O vacancy (V_O) diffusion in Hg2TiO4 in P4322, tetragonal (ion charge: -2, path: the easiest) was studied in ML-HSE06 on a learned potential's paths, where its migration energy ΔE_m equals 0.65 eV.

O vacancy (V_O) diffusion in Y3Sc5O12 in Ia-3d, cubic (ion charge: -2, path: the easiest) was studied in ML-HSE06 on a learned potential's paths, where its migration energy ΔE_m equals 0.51 eV.

Within ML-HSE06 on a learned potential's paths, Ga migration by the vacancy mechanism in LiRaGaF6 in P312 (charge: 1, path: the easiest) is found to have a migration energy ΔE_m of 1.44 eV.

Interstitial Sc diffusion in Sc5Ti5Ge6 in P-62m, hexagonal (path: the easiest) was studied in ML-r²SCAN on a learned potential's paths, where its migration energy ΔE_m equals 0.74 eV.

V migration by the vacancy mechanism in GaVO4 in C2221 (charge: 2, path: the easiest) was studied in ML-HSE06 on a learned potential's paths, where its migration energy ΔE_m equals 1.89 eV.

Within ML-HSE06 on a learned potential's paths, interstitial Al diffusion in ordered AlSb0.25As0.75 in P-43m, cubic (ion charge: 3, path: the easiest) is found to have a migration energy ΔE_m of 0.87 eV.

Within ML-r²SCAN on a learned potential's paths, Ag migration by the vacancy mechanism in AgB4O6Br in C2 (charge: 1, path: the easiest) is found to have a migration energy ΔE_m of 0.59 eV.

O vacancy (V_O) diffusion in SrTiO3 in R-3, rhombohedral (ion charge: -2, path: the easiest) was studied in ML-HSE06 on a learned potential's paths, where its migration energy ΔE_m equals 0.55 eV.

O vacancy (V_O) diffusion in InBO3 in P212121, orthorhombic (ion charge: -2, path: the easiest) was studied in ML-r²SCAN on a learned potential's paths, where its migration energy ΔE_m equals 0.94 eV.

Zn vacancy (V_Zn) diffusion in ZnSe in P63mc, hexagonal (ion charge: 2, path: the easiest) was studied in ML-r²SCAN on a learned potential's paths, where its migration energy ΔE_m equals 1.17 eV.

Al vacancy (V_Al) diffusion in ordered Al0.75Ga0.25As in C2, monoclinic (ion charge: 3, path: the easiest) was studied in ML-r²SCAN+rVV10 on a learned potential's paths, where its migration energy ΔE_m equals 1.68 eV.

In migration by the vacancy mechanism in InVO4 in P2/c (charge: 3, path: the easiest) was studied in ML-HSE06 on a learned potential's paths, where its migration energy ΔE_m equals 1.79 eV.